Estimates for ideal, clean interfaces

compound; functional; work of separation (WoS) [J m-2]
La(110) [Fm-3m]/MoTe2(001) [P2_1/m]; estimated r²SCAN+rVV10; 1.63
C2/c Cu6Sn5(100) on I4/mcm Ni2B(101); estimated r²SCAN+rVV10; 2.88
Ir(110) [Fm-3m]/ScSb(100) [Fm-3m]; estimated r²SCAN+rVV10; 3.26
TaO2(100) [P4_2/mnm]/LaCu2(0001) [P6/mmm]; estimated r²SCAN+rVV10; 1.55